Estimated by a model fitted to DFT

cubic LaRh₂ (111)/trigonal MgO₂H₂ (0001)
functional: estimated r2SCAN+rVV10
remark: this method failed a lab check: work of separation
work of separation: 1.1 J m-2

L12 ThRh₃ (110)/hexagonal LaGa₂ (10-11)
functional: estimated r2SCAN+rVV10
work of separation: 3.7 J m-2

tetragonal V₈N (100)/cubic HfO₂ (111)
functional: estimated r2SCAN+rVV10
remark: this method failed a lab check: work of separation
work of separation: 2.4 J m-2

Pnma AlO2H(100) on Cmcm InVO4(010)
functional: estimated r2SCAN+rVV10
work of separation: 0.6 J m-2

trigonal Ag₂F (10-10)/tetragonal SrGa₄ (101)
functional: estimated r2SCAN+rVV10
work of separation: 2.5 J m-2

P4/mmm NbRu(111) on F-43m InP(110)
functional: estimated r2SCAN+rVV10
remark: this method failed a lab check: work of separation
work of separation: 2.8 J m-2

cubic FeSi (110)/γ-Sr₂GeSe₄ (100)
functional: estimated r2SCAN+rVV10
work of separation: 0.9 J m-2

L12 CuAu₃ (111)/orthorhombic MgTi₂O₅ (001)
functional: estimated r2SCAN+rVV10
remark: this method failed a lab check: work of separation
work of separation: 0.8 J m-2